Surrogate-model predictions

We ran estimated r2SCAN on Co hopping between interstitial positions in silicon carbide (P6_3mc, #186) (4H, singly positive) and found that its migration barrier is 2.16 eV.